Output of a DFT surrogate for known or invented materials (not first-principles results):

Crystal; Symmetry; Case; Method; Remark; Result
ordered LiTa0.5Nb0.5O3; R3, no. 146; Pb-for-Ta substitution; an ML model of the study of a defect (r²SCAN, against HSE06's band edges, with one trapped carrier's self-interaction removed); further charges may be stable; defect's formation energy in mid-gap, under the growth that favours it 1.5 eV
BaGeN2; Pbca, no. 61; Cr-for-Ge substitution; an ML model of the study of a defect (r²SCAN, against HSE06's band edges, with one trapped carrier's self-interaction removed); further charges may be stable; defect's formation energy in mid-gap, under the growth that favours it 0.6 eV
HfS3; P21/m; interstitial Na, in the growth that favours it most; ML-r²SCAN+rVV10 with HSE06 band edges; further charges may be stable; formation energy with Fermi level in mid gap 0.8 eV
SrCaMgP2; Cmc21; interstitial H; an ML model of the study of a defect (r²SCAN+rVV10, against HSE06's band edges); further charges may be stable; defect's formation energy in mid-gap, under the growth that favours it 1.1 eV
Ca3P2Se8; P21/c, no. 14; interstitial Ca, in the growth regime where the defect forms most readily; ML-r²SCAN+rVV10 with HSE06 band edges; further charges may be stable; formation energy with Fermi level in mid gap 2.6 eV
Cu2Mn4O14Sr9; C2/m, no. 12; Cu monovacancy, in the growth regime where the defect forms most readily; ML-r²SCAN with HSE06 band edges; further charges may be stable; formation energy with Fermi level in mid gap 0.8 eV
ordered Ga0.125Sc0.875N; Cm, no. 8; interstitial C atom, in the growth regime where the defect forms most readily; ML-r²SCAN with HSE06 band edges; further charges may be stable; formation energy with Fermi level in mid gap 3.2 eV
zinc blende AlSb; -; Al monovacancy, in the growth regime where the defect forms most readily; ML-r²SCAN+rVV10 with HSE06 band edges; further charges may be stable; formation energy with Fermi level in mid gap 2.1 eV
InO4V; P2/c, no. 13; N-for-O substitution, in the growth regime where the defect forms most readily; ML-r²SCAN with HSE06 band edges; further charges may be stable; formation energy with Fermi level in mid gap 3.3 eV
B4C; Cm, no. 8; Ni-for-B substitution; an ML model of the study of a defect (r²SCAN, against HSE06's band edges); further charges may be stable; defect's formation energy in mid-gap, under the growth that favours it 2.5 eV
CaS3Zr; Pnma, no. 62; Cl-for-S substitution, in the growth regime where the defect forms most readily; ML-r²SCAN with HSE06 band edges; further charges may be stable; formation energy with Fermi level in mid gap -0.2 eV
CeCs2Hg2S5; R3, no. 146; Ce-on-Hg antisite defect, in the growth regime where the defect forms most readily; ML-r²SCAN+rVV10 with HSE06 band edges; further charges may be stable; formation energy with Fermi level in mid gap 1.0 eV
BaO5PtSm2; P4/mbm, no. 127; Pt-on-Sm antisite defect, in the growth regime where the defect forms most readily; ML-r²SCAN with HSE06 band edges; further charges may be stable; formation energy with Fermi level in mid gap 1.6 eV
MgO6P2; C2/c, no. 15; Al-for-Mg substitution, in the growth regime where the defect forms most readily; ML-r²SCAN with HSE06 band edges; further charges may be stable; formation energy with Fermi level in mid gap 0.7 eV
ordered Hf0.875Zr0.125O2; P1, no. 1; Nb-for-Zr substitution, in the growth regime where the defect forms most readily; ML-r²SCAN with HSE06 band edges; further charges may be stable; formation energy with Fermi level in mid gap 0.2 eV
CaGa2S4; Fddd, no. 70; N-for-S substitution, in the growth regime where the defect forms most readily; ML-r²SCAN with HSE06 band edges; further charges may be stable; formation energy with Fermi level in mid gap 2.0 eV
LaCuO2; R-3m; Cl on O's site, in the growth that favours it most; ML-r²SCAN with HSE06 band edges; further charges may be stable; formation energy with Fermi level in mid gap 2.2 eV
Y4B2O9; P21/c; As on O's site, in the growth that favours it most; ML-r²SCAN with HSE06 band edges; further charges may be stable; formation energy with Fermi level in mid gap 3.5 eV
K3SbO; Cm; interstitial H; an ML model of the study of a defect (r²SCAN+rVV10, against HSE06's band edges); further charges may be stable; defect's formation energy in mid-gap, under the growth that favours it 1.0 eV
Cd2HgSe3; Cc, no. 9; Al-for-Cd substitution, in the growth regime where the defect forms most readily; ML-r²SCAN+rVV10 with HSE06 band edges; further charges may be stable; formation energy with Fermi level in mid gap -0.4 eV
S2TeZn3; Cc, no. 9; O-for-Te substitution; an ML model of the study of a defect (r²SCAN, against HSE06's band edges); further charges may be stable; defect's formation energy in mid-gap, under the growth that favours it 1.3 eV
As2Ba2Ge; P21/c, no. 14; C-for-As substitution, in the growth regime where the defect forms most readily; ML-r²SCAN+rVV10 with HSE06 band edges; further charges may be stable; formation energy with Fermi level in mid gap 3.1 eV
CaBeSe2; I-42d; interstitial H, in the growth that favours it most; ML-r²SCAN with HSE06 band edges; further charges may be stable; formation energy with Fermi level in mid gap 1.5 eV
Zn2Si2As3P; C2; Li on Zn's site, in the growth that favours it most; ML-r²SCAN with HSE06 band edges; further charges may be stable; formation energy with Fermi level in mid gap 0.2 eV
Cu2GeS4Zn; I-42m, no. 121; Au-for-Cu substitution; an ML model of the study of a defect (r²SCAN, against HSE06's band edges); further charges may be stable; defect's formation energy in mid-gap, under the growth that favours it 0.6 eV
As2BaO6; C2/c, no. 15; Cs-for-Ba substitution, in the growth regime where the defect forms most readily; ML-r²SCAN with HSE06 band edges; further charges may be stable; formation energy with Fermi level in mid gap 0.9 eV
Al2As4Ca3; C2/c, no. 15; Ta-for-Al substitution, in the growth regime where the defect forms most readily; ML-r²SCAN with HSE06 band edges; further charges may be stable; formation energy with Fermi level in mid gap 1.7 eV
CuFSSr; P4/nmm, no. 129; As-for-S substitution, in the growth regime where the defect forms most readily; ML-r²SCAN with HSE06 band edges; further charges may be stable; formation energy with Fermi level in mid gap 1.3 eV
GeI2; R-3m, no. 166; interstitial H atom; an ML model of the study of a defect (r²SCAN+rVV10, against HSE06's band edges); further charges may be stable; defect's formation energy in mid-gap, under the growth that favours it 1.7 eV
CaMgB14; Imma; interstitial H, in the growth that favours it most; ML-r²SCAN with HSE06 band edges; further charges may be stable; formation energy with Fermi level in mid gap 0.9 eV
CuInSe2; I-42d; Mg on In's site, in the growth that favours it most; ML-r²SCAN with HSE06 band edges; further charges may be stable; formation energy with Fermi level in mid gap 0.3 eV
Ga3In4Te12Tl; Cc, no. 9; interstitial Te, in the growth regime where the defect forms most readily; ML-r²SCAN+rVV10 with HSE06 band edges; further charges may be stable; formation energy with Fermi level in mid gap 1.3 eV